Estimates, from a fitted model

Per our discussion, Bi2H4PtF16 (P-1, no. 2) has an ML-estimated ionisation energy of 8.9 eV.